Estimates, from a fitted model

For each compound: ML-estimated room-temperature resistivity [μΩ·cm]; ML-estimated melting point [K]
MgRu: 22.8 1528
Zr3Ge2: 79 2519
YbRh2Se: 91 1800
TmNi2B2O: 50 1862
LaAgGa3: 27.8 1255
Ti6ScSn6 (P6/mmm): 97 1717
ScGa4Co: 28.5 1167
Fe0.99Ni0.01C0.98: 108 1670
Mn2B7Os2: 82 1957
P2VN: 180 1465
Mn5Si0.81P0.19B2: 165 1712
KAgIn2: 32.2 729
Hf4AlN3: 102 2720
BaTaO: 166 1958
Zr4Mn2O (Fd-3m): 169 1728
MgPd2Ga: 13.2 1464